Within ML-r²SCAN+rVV10, Dy₅Se₆S (110) (C2/m, monoclinic) is found to have an electron work function of 3.59 eV. BaHgGe (P6₃/mmc, hexagonal) was studied in ML-DFT (r2SCAN), where its formation energy per atom equals -0.61 eV/atom.